Approximate values from a learned model (not first-principles results):

| Compound | Symmetry | Case | Functional | Remark | Result |
|---|---|---|---|---|---|
| AsBiMn₂O₇ | No. 8 | neutral Bi vacancy (VBi), Bi-rich growth conditions | ML-r²SCAN | - | ΔEf 5.35 eV |
| P41212 SiO2(100) on P-421m BaTe3(001) | - | - | ML-r²SCAN+rVV10 with HSE06 band edges | - | valence band lineup (SiO₂ measured from BaTe₃) -3.47 eV |
| FeO₉RhZn₆ | No. 194 | neutral O vacancy (VO), O-rich growth conditions | ML-r²SCAN | - | ΔEf 3.49 eV |
| GaTaTe | No. 129 | - | ML-r²SCAN | - | bulk modulus B0 50.8 GPa |
| La₃O₇Ta | No. 63 | - | ML-r²SCAN | - | electron band mass 2.00 m_0 |
| film of Pt₃Sn on BAs(110) | - | - | ML-r²SCAN | - | interface energy 0.75 J m-2 |
| melt-quenched amorphous Ga₂O₃–SnO₂ (88.7 mol% Ga₂O₃, 11.3 mol% SnO₂) | - | - | ML-r²SCAN+rVV10 | a learned potential made the glass | energy of formation from the elements -1.98 eV atom⁻¹ |
| As₂IrRhTi₂ | No. 6 | substitutional Sn impurity at the As site (SnAs) | ML-HSE06 | further charges may be stable | (0/−1) thermodynamic transition level above the valence band edge 0.01 eV |
| Ag₉K₃O₁₆P₄ | No. 14 | - | ML-r²SCAN | - | predicted band gap 1.28 eV |
| BeW on amorphous ZrO2 | - | - | ML-r²SCAN | a learned potential made the glass | unrelaxed W_sep 3.22 J m-2 |
| NbO₅Ta | No. 14 | substitutional N impurity at the O site (NO) | ML-DD-RSH-CAM | further charges may be stable | (0/−1) thermodynamic transition level above the valence band edge 2.67 eV |
| CdLaSbTe | R3m | F on Te's site | ML-HSE06 | further charges may be stable | (+1/0) thermodynamic transition level above the valence band edge 1.02 eV |
| Al₂B₈Ba₄Cl₃NaO₁₈ | No. 102 | - | ML-r²SCAN | - | hole effective mass 2.45 m_0 |
| AlLi₂O₁₆Rb₃W₄ | No. 122 | - | ML-r²SCAN | without LO-TO splitting | highest-frequency Γ mode without LO–TO splitting 1012 1/cm |
| BaZn(CO3)2 | R-3 | - | ML-r²SCAN | - | formation energy -1.98 eV atom⁻¹ |
| ordered Ba₀.₂₅Ca₀.₇₅Se | No. 58 | - | ML-HSE06 with spin-orbit coupling where it matters, over all directions | - | electron band mass 0.44 m_0 |